Rough figures, taken from calculations and perturbed at random

- wurtzite AlN (P63mc), first-neighbour pair formed by a single C atom replacing N and O substituting for N: approximate HSE06 transition level above valence band (0/-2) 6.09 eV
- hexagonal GaN, Cd_Ga-Cd_Ga complex: approximate HSE06 thermodynamic charge transition level (-1/-2) from the valence band 1.34 eV
- 3C-SiC, Al on Si's site next to N on C's site: approximate HSE06 pair binding energy at total charge 0 1.12 eV
- polar orthorhombic HfO2 (Pca21), N in place of one O atom: approximate HSE06 (remark: the host may rearrange around N_O(+7); N_O(+7) may not be converged; the host may rearrange around N_O(+5); N_O(+5) may not be converged) E(+7/+5) − E_VBM 0.67 eV
- α-Al2O3, substitutional F on the O site in the first coordination shell of a single Ga atom replacing Al: approximate HSE06 (remark: some electrons of Ga_Al(-2) may be the host's own) stabilization energy of the pair in F_O(+1) + Ga_Al(-2) → F_O–Ga_Al(-1) 1.79 eV
- Hf0.5Zr0.5O2 in hafnia's polar orthorhombic form, with Hf and Zr in alternate (001) planes, single Sr atom replacing Hf immediately neighbouring Ga substituting for Hf: approximate HSE06 (remark: the host may rearrange around Ga_Hf–Sr_Hf(-1)) position of the -1/-3 level above the VBM 1.74 eV
- β-Ga2O3, interstitial Mn carrying total charge +2, unpaired electrons: 5: approximate r2SCAN migration barrier (along [0 1 0]) 0.65 eV